Estimated by a model fitted to DFT

We ran ML-predicted r2SCAN+rVV10 on Fm-3m PtSn2(111) on P-3m1 MgO2H2(0001) (remark: this method failed a lab check: work of separation) and found that its work of separation per unit area is 0.25 J m-2.
When the platinum(111)/cesium zirconium chloride (110) interface is calculated with ML-predicted r2SCAN+rVV10 (remark: this method failed a lab check: work of separation), the work of separation per unit area is 0.43 J m-2.
When a niobium(110)/vanadium nitride (001) stack is calculated with ML-predicted r2SCAN+rVV10 (remark: this method has passed no lab check, and failed one on pairs that react), the interface separation energy is 2.97 J m-2.
We ran ML-predicted r2SCAN+rVV10 on I41md NbP(001) on Fm-3m Pt(110) and found that its work of separation per unit area is 5.14 J m-2.
When the niobium-tin(100)/silver(111) interface is calculated with ML-predicted r2SCAN+rVV10, the work of separation per unit area is 2.3 J m-2.
When the barium stannate (110)/cesium lead fluoride (110) interface is calculated with ML-predicted r2SCAN+rVV10, the work of separation per unit area is 1.15 J m-2.
When the cobalt monosilicide (110)/pentatitanium trisilicide (10-10) interface is calculated with ML-predicted r2SCAN+rVV10, the work of separation per unit area is 4.13 J m-2.
We ran ML-predicted r2SCAN+rVV10 on the Pd13Te3(111)/SrMg2As2(0001) interface (remark: this method failed a lab check: work of separation) and found that its work of separation per unit area is 2.27 J m-2.
We ran ML-predicted r2SCAN+rVV10 on the MnIr(110)/ditungsten carbide (101) interface and found that its work of separation per unit area is 4.49 J m-2.
We ran ML-predicted r2SCAN+rVV10 on the Pt3Ge(211)/palladium diselenide (001) interface (remark: this method failed a lab check: work of separation) and found that its work of separation per unit area is 1.27 J m-2.
We ran ML-predicted r2SCAN+rVV10 on the bismuth triiodide (0001)/Cu2CdSiS4(010) interface and found that its work of separation per unit area is 0.24 J m-2.
We ran ML-predicted r2SCAN+rVV10 on Fm-3m ThN(100) on P63/mmc Lu(10-10) and found that its work of separation per unit area is 2.3 J m-2.